These calculated values have been blurred a little, so none is exact

baddeleyite-type hafnium dioxide, Sn incorporated on the Hf sublattice paired with Sn incorporated on the Hf sublattice by approximate hybrid DFT (HSE06) (remark: some electrons of Sn_Hf–Sn_Hf(-4) may be the host's own; the host may rearrange around Sn_Hf–Sn_Hf(-4)) => binding energy Eb (energy released on pairing) for Sn_Hf^2- + Sn_Hf^2- -> (Sn_Hf-Sn_Hf)^4- -0.54 eV
cubic diamond (carbon), S on a lattice site paired with O on a lattice site by approximate hybrid DFT (HSE06) (remark: O_C–S_C(0) has rearranged away from the named sites) => binding energy Eb (energy released on pairing) for Fermi level in the middle of the gap 4.61 eV
alpha-quartz SiO2 (space group P3221), S on O's site next to Sn on Si's site by approximate hybrid DFT (HSE06) (remark: the host may rearrange around S_O–Sn_Si(-1)) => binding energy Eb (energy released on pairing) for S_O^0 + Sn_Si^1- -> (S_O-Sn_Si)^1- 1.12 eV
ordered Hf0.5Zr0.5O2 (space group Pc), Zr-site vacancy paired with Si incorporated on the Hf sublattice, an ordered alloy by approximate hybrid DFT (HSE06) (remark: Si_Hf–v_Zr(0) can rearrange into a lower defect; the host may rearrange around Si_Hf–v_Zr(0); Si_Hf–v_Zr can rearrange into a lower defect; v_Zr(0) can rearrange into a lower defect; the host may rearrange around v_Zr(0); v_Zr can rearrange into a lower defect) => binding energy Eb (energy released on pairing) for neutral pair from neutral constituents 1 eV
monoclinic ZrO2 (space group P21/c), C on O's site next to N on O's site by approximate hybrid DFT (HSE06) (remark: the host may rearrange around C_O(+4); a level of C_O–N_O may be missing) => binding energy Eb (energy released on pairing) for C_O^4+ + N_O^1- -> (C_O-N_O)^3+ 2.7 eV
4H-SiC (space group P63mc), F on C's site next to a vacancy of Si by approximate hybrid DFT (HSE06) (remark: v_Si can rearrange into a lower defect) => binding energy Eb (energy released on pairing) for F_C^1+ + V_Si^2- -> (F_C-V_Si)^1- 4.4 eV
wurtzite GaN (space group P63mc), O on N's site next to a vacancy of N by approximate hybrid DFT (HSE06) => binding energy Eb (energy released on pairing) for neutral pair from neutral constituents 0.86 eV
corundum (aluminium oxide), O-site vacancy paired with C incorporated on the Al sublattice by approximate hybrid DFT (HSE06) (remark: C_Al–v_O can rearrange into a lower defect) => binding energy Eb (energy released on pairing) for C_Al^1+ + V_O^0 -> (C_Al-V_O)^1+ 1.61 eV
2H-MoS2 (space group P63/mmc), C on S's site next to a vacancy of Mo by approximate hybrid DFT (HSE06) (remark: C_S–v_Mo(-2) can rearrange into a lower defect; C_S–v_Mo can rearrange into a lower defect) => binding energy Eb (energy released on pairing) for C_S^1- + V_Mo^1- -> (C_S-V_Mo)^2- 1.78 eV